* FeGa5Dy3S13 (Amm2, #38): ML-r2SCAN (remark: without LO-TO splitting) ω_max(Γ) 419 cm^-1
* CuAc3SiSe7 (R-3, #148): ML-r2SCAN+rVV10 (remark: without LO-TO splitting) ω_max(Γ) 426 cm^-1
* DyAs5 (P21/m): ML-r2SCAN (remark: without LO-TO splitting) ω_max(Γ) 278 cm^-1
* SnCd3Te5 (P1, #1): ML-r2SCAN+rVV10 (remark: without LO-TO splitting) ω_max(Γ) 185 cm^-1
* HfGe (Cmcm): ML-r2SCAN (remark: without LO-TO splitting) ω_max(Γ) 234 cm^-1
* AlYGeO5 (C2/c, #15): ML-r2SCAN (remark: without LO-TO splitting) ω_max(Γ) 856 cm^-1
* Ti3Zn4Si3O16 (P1, #1): ML-r2SCAN (remark: without LO-TO splitting) ω_max(Γ) 1014 cm^-1
* CrHfSbO6 (P42nm): ML-r2SCAN+U (remark: without LO-TO splitting) ω_max(Γ) 801 cm^-1
* Ga9Y2 (P21/c, #14): ML-r2SCAN (remark: without LO-TO splitting) ω_max(Γ) 246 cm^-1
* C2H5MgS (P21/c): ML-r2SCAN+rVV10 (remark: without LO-TO splitting) ω_max(Γ) 3154 cm^-1
* MgNaSb (P63/mmc, #194): ML-r2SCAN (remark: without LO-TO splitting) ω_max(Γ) 283 cm^-1
* TaPdBO6 (P-1, #2): ML-HSE06 (remark: without LO-TO splitting) ω_max(Γ) 1082 cm^-1
* In2Co2Te3O (C2, #5): ML-r2SCAN+rVV10 (remark: without LO-TO splitting) ω_max(Γ) 483 cm^-1
* Ba2TeO5 (P212121): ML-r2SCAN (remark: without LO-TO splitting) ω_max(Γ) 744 cm^-1
* SnMgAs2 (I-42d, #122): ML-r2SCAN (remark: without LO-TO splitting) ω_max(Γ) 289 cm^-1
* TaAlCaBaO6 (F-43m, #216): ML-r2SCAN (remark: without LO-TO splitting) ω_max(Γ) 857 cm^-1